Neural-network predictions for possibly hypothetical materials (not simulated directly).

We ran ML-r2SCAN on amorphous Zn-Nb (32 at.% Nb, balance Zn) (remark: a learned potential made the glass) and found that its energy of formation from the elements is 0.01 eV atom⁻¹.

When amorphous In40As36Zn24 oxide is calculated with ML-r²SCAN+rVV10 (remark: a learned potential made the glass), the energy of formation from the elements is -1.75 eV atom⁻¹.

When amorphous Si₂Se₃ is calculated with ML-r²SCAN+rVV10 (remark: a learned potential made the glass), the energy of formation from the elements is -0.33 eV atom⁻¹.

We ran ML-r2SCAN on amorphous Fe-Co-Nb-Zr (20 at.% Co, 6 at.% Nb and 5 at.% Zr, balance Fe) (remark: a learned potential made the glass) and found that its energy of formation from the elements is 0.08 eV atom⁻¹.

We ran ML-r²SCAN+rVV10 on amorphous germanium bismuth oxide (Ge₀.₆₉Bi₀.₃₁O₁.₈₄₅) (remark: a learned potential made the glass) and found that its energy of formation from the elements is -1.61 eV atom⁻¹.

We ran ML-r²SCAN+rVV10 on amorphous Se-Te-Si-Ge (23 at.% Te, 20 at.% Si and 15 at.% Ge, balance Se) (remark: a learned potential made the glass) and found that its energy of formation from the elements is -0.21 eV atom⁻¹.

When amorphous Se-Sb-Ge-Te (14 at.% Sb, 7 at.% Ge and 5 at.% Te, balance Se) is calculated with ML-r²SCAN+rVV10 (remark: a learned potential made the glass), the energy of formation from the elements is -0.05 eV atom⁻¹.

When amorphous zirconium aluminum oxide (Zr₀.₅₇Al₀.₄₃O₁.₇₈₅) is calculated with ML-r²SCAN+rVV10 (remark: a learned potential made the glass), the energy of formation from the elements is -3.49 eV atom⁻¹.

When amorphous Te69Zr16Si15 oxide is calculated with ML-r²SCAN+rVV10 (remark: a learned potential made the glass), the energy of formation from the elements is -1.76 eV atom⁻¹.

We ran ML-r²SCAN+rVV10 on amorphous Si:H (50 at.% H, ρ = 2.156 g/cm³) (remark: a learned potential made the glass) and found that its energy of formation from the elements is 0.23 eV atom⁻¹.

When amorphous Ga21Te68Se11 is calculated with ML-r²SCAN+rVV10 (remark: a learned potential made the glass), the energy of formation from the elements is -0.15 eV atom⁻¹.

We ran ML-r²SCAN+rVV10 on amorphous Hf₃₁.₇Si₂.₈O₅₉N₆.₆ (remark: a learned potential made the glass) and found that its energy of formation from the elements is -3.45 eV atom⁻¹.

When amorphous Ge-Te-Se (28 at.% Te and 16 at.% Se, balance Ge) is calculated with ML-r²SCAN+rVV10 (remark: a learned potential made the glass), the energy of formation from the elements is 0.04 eV atom⁻¹.

When amorphous Cu70Ga13In11Sn6 oxide is calculated with ML-r²SCAN+rVV10 (remark: a learned potential made the glass), the energy of formation from the elements is -1.41 eV atom⁻¹.

When amorphous tantalum barium lanthanum oxide (Ta₀.₇Ba₀.₁₇La₀.₁₃O₂.₁₁₅) is calculated with ML-r²SCAN+rVV10 (remark: a learned potential made the glass), the energy of formation from the elements is -3.22 eV atom⁻¹.

We ran ML-r²SCAN+rVV10 on amorphous silicon tantalum zinc lanthanum oxide (Si₀.₇₁Ta₀.₁₉Zn₀.₀₆La₀.₀₄O₂.₀₁₅) (remark: a learned potential made the glass) and found that its energy of formation from the elements is -2.95 eV atom⁻¹.

We ran ML-r²SCAN+rVV10 on amorphous Ta-Al-N-H (28 at.% Al, 16 at.% N and 7 at.% H, balance Ta, ρ = 2.433 g/cm³) (remark: a learned potential made the glass) and found that its energy of formation from the elements is -0.28 eV atom⁻¹.

When amorphous Bi77Zr23 oxynitride with 12% N is calculated with ML-r²SCAN+rVV10 (remark: a learned potential made the glass), the energy of formation from the elements is -1.78 eV atom⁻¹.

When amorphous W-B-O (cation ratio W:B = 89:11) is calculated with ML-r²SCAN+rVV10 (remark: a learned potential made the glass), the energy of formation from the elements is -2.21 eV atom⁻¹.

When amorphous B29Si35H23N13 at 2.162 g/cm³ is calculated with ML-r²SCAN+rVV10 (remark: a learned potential made the glass), the energy of formation from the elements is -0.10 eV atom⁻¹.

We ran ML-r²SCAN+rVV10 on amorphous aluminum strontium lithium oxide (Al₀.₃₉Sr₀.₃₃Li₀.₂₈O₁.₀₅₅) (remark: a learned potential made the glass) and found that its energy of formation from the elements is -3.03 eV atom⁻¹.

We ran ML-r²SCAN+rVV10 on amorphous tin barium niobium oxide (Sn₀.₄₇Ba₀.₂₇Nb₀.₂₆O₁.₈₆) (remark: a learned potential made the glass) and found that its energy of formation from the elements is -2.44 eV atom⁻¹.

When amorphous S-Se-Sb (13 at.% Se and 10 at.% Sb, balance S) is calculated with ML-r²SCAN+rVV10 (remark: a learned potential made the glass), the energy of formation from the elements is 0.05 eV atom⁻¹.

We ran ML-r²SCAN+rVV10 on amorphous P94Ni6 oxide (remark: a learned potential made the glass) and found that its energy of formation from the elements is -2.23 eV atom⁻¹.

When amorphous B₀.₄₄₉C₀.₁₃₅N₀.₄₁₆:H (11 at.% H, ρ = 2.735 g/cm³) is calculated with ML-r²SCAN+rVV10 (remark: a learned potential made the glass), the energy of formation from the elements is -0.56 eV atom⁻¹.

We ran ML-r²SCAN+rVV10 on amorphous gallium boron sodium oxide (Ga₀.₄₈B₀.₃₅Na₀.₁₇O₁.₃₃) (remark: a learned potential made the glass) and found that its energy of formation from the elements is -2.21 eV atom⁻¹.

When amorphous Sb18Se78S4 is calculated with ML-r²SCAN+rVV10 (remark: a learned potential made the glass), the energy of formation from the elements is 0.00 eV atom⁻¹.

We ran ML-r²SCAN+rVV10 on amorphous hafnium barium oxide (Hf₀.₅₆Ba₀.₄₄O₁.₅₆) (remark: a learned potential made the glass) and found that its energy of formation from the elements is -3.53 eV atom⁻¹.

We ran ML-r²SCAN+rVV10 on amorphous In46Si27Bi20Ga7 oxide (remark: a learned potential made the glass) and found that its energy of formation from the elements is -2.12 eV atom⁻¹.

We ran ML-r²SCAN+rVV10 on amorphous Mg71Si29 oxide (remark: a learned potential made the glass) and found that its energy of formation from the elements is -2.98 eV atom⁻¹.

We ran ML-r2SCAN on amorphous La47Pd30Al19Hf4 (remark: a learned potential made the glass) and found that its energy of formation from the elements is -0.55 eV atom⁻¹.

When amorphous Zr30Te70 is calculated with ML-r²SCAN+rVV10 (remark: a learned potential made the glass), the energy of formation from the elements is -0.55 eV atom⁻¹.